GaSi2Te2AsPb2 (P21/c), temperature: 300 by ML-DFT (r2SCAN) → isotopically pure average lattice thermal conductivity at room temperature (r2SCAN, BTE) 0.99 W/(m·K)